Hf2Pd on 3C-SiC(001) by ML-r2SCAN with HSE06 band edges (remark: this method failed a lab check) → Φ_Bp 1.90 eV
Cu₄MnY (F4̄3m) by ML-DFT (r2SCAN) → magnetic polarization J 0.563 T
SnTi₂V (P4/mmm) by ML-DFT (r2SCAN) → reflectivity for light of wavelength 650 nm 53.1 %
BaHgTe₂ (I4̄2d) by ML-r2SCAN+rVV10 shifted to the HSE06 gap → n_o(589 nm) 3.55